At the ML-r2SCAN+rVV10 level, 4H SiC(11-20) on SiSn(110) (F-43m), fit 2 (remark: this method failed a lab check) shows a work of separation of 2.1 J/m².
According to ML-r2SCAN+rVV10, VP(10-10) (P6$_{3}$/mmc) on InGaP$_{2}$(112) (P-4m2) [zincblende (110)] (remark: this method failed a lab check) has a work of separation of 1.2 J/m².
According to ML-r2SCAN+rVV10, Fm-3m HfN(100) on I4/mmm Sr3Ti2O7(001) (remark: this method failed a lab check) has a work of separation of 1.3 J/m².
According to ML-r2SCAN+rVV10, RbO(011) (Immm) on NiAl(110) (Pm-3m) (remark: this method failed a lab check) has a work of separation of 0.4 J/m².
At the ML-r2SCAN+rVV10 level, Ag(111) (Fm-3m) on FeP$_{2}$(010) (Pnnm) (remark: this method failed a lab check) shows a work of separation of 1.6 J/m².
At the ML-r2SCAN+rVV10 level, CaCN$_{2}$(11-20) (R-3m) on Cu$_{2}$ZnSnS$_{4}$(100) (I-4) (remark: this method failed a lab check) shows a work of separation of 0.6 J/m².
At the ML-r2SCAN+rVV10 level, Pm-3m HoHg(110) on I-4 Ni3P(110) (remark: this method failed a lab check) shows a work of separation of 2.8 J/m².
At the ML-r2SCAN+rVV10 level, Ni$_{3}$Sn$_{4}$(100) (C2/m) on ZnF$_{2}$(101) (P4$_{2}$/mnm) (remark: this method failed a lab check) shows a work of separation of 1.0 J/m².
At the ML-r2SCAN+rVV10 level, LaAlO$_{3}$(11-20) (R-3c) on MgP$_{2}$(001) (P4$_{3}$2$_{1}$2) (remark: this method failed a lab check) shows a work of separation of 0.9 J/m².
At the ML-r2SCAN+rVV10 level, MgAg(111) (Pm-3m) on AuSn(10-10) (P6$_{3}$/mmc), fit 2 (remark: this method failed a lab check) shows a work of separation of 1.8 J/m².
At the ML-r2SCAN+rVV10 level, Pt(111) (Fm-3m) on Ag$_{3}$Sn(100) (Pmmn) (remark: this method failed a lab check) shows a work of separation of 3.1 J/m².
According to ML-r2SCAN+rVV10, Ta$_{2}$AlC(0001) (P6$_{3}$/mmc) on Cu$_{2}$ZnSnSe$_{4}$(001) (I-4), fit 2 (remark: this method failed a lab check) has a work of separation of 3.2 J/m².
According to ML-r2SCAN+rVV10, RuIn$_{3}$(001) (P4$_{2}$/mnm) on Ga$_{2}$O$_{3}$(01-12) (R-3c) (remark: this method failed a lab check) has a work of separation of 1.2 J/m².
According to ML-r2SCAN+rVV10, Fm-3m CoSi2(111) on Fm-3m PbSe(100) (remark: this method failed a lab check) has a work of separation of 0.8 J/m².
At the ML-r2SCAN+rVV10 level, Immm Nb3B4(001) on Fd-3m HfMo2(111) (remark: this method failed a lab check) shows a work of separation of 5.6 J/m².
According to ML-r2SCAN+rVV10, SnSe$_{2}$(0001) (P-3m1) on Mg(10-11) (P6$_{3}$/mmc) (remark: this method failed a lab check) has a work of separation of 2.4 J/m².